{"formula": "I4/mmm Pt2Si(101) on P63mc InN(11-20)", "xc": "ML-r2SCAN+rVV10", "shortest distance across the interface [angstrom]": 1.92}